# Surrogate-model predictions for possibly hypothetical materials (not calculations)

| Crystal | Symmetry | System | Theory | Remark | Result |
|---|---|---|---|---|---|
| La2Y4Sc6N9 | C2/m, monoclinic | - | ML-r²SCAN | - | shear modulus of elasticity 79 GPa |
| P12H22CoN4O6 | P-1, triclinic | - | ML-r2SCAN+rVV10 | - | hole effective mass 11.6 m_e |
| Ta(110) on delafossite-type CuAlO2(01−12) | - | - | ML-r2SCAN+rVV10 | this method failed a lab check | interface separation energy 2.33 J m⁻² |
| amorphous B0.38Zr0.33Hf0.29O1.021N0.526 | - | - | ML-r2SCAN+rVV10 | a learned potential made the glass | elastic modulus 126 GPa |
| Pnma PtGe(001) on Fm-3m K2Te(111) | - | - | ML-r2SCAN+rVV10 with HSE06 band edges | this method failed a lab check | electron injection barrier 1.00 eV |
| diamond(110) with a HfRh3 overlayer | - | - | ML-r2SCAN with HSE06 band edges | this method failed a lab check | electron injection barrier 4.25 eV |
| amorphous Sn14Si54Te32 | - | - | ML-r2SCAN with HSE06's shift | a learned potential made the glass; this method failed a lab check | predicted E_Tauc 0.72 eV |
| SrHfSnS5 | P21/m, monoclinic | (100) facet, from the bulk band edges | ML-HSE | - | valence band maximum below the vacuum level 6.08 eV |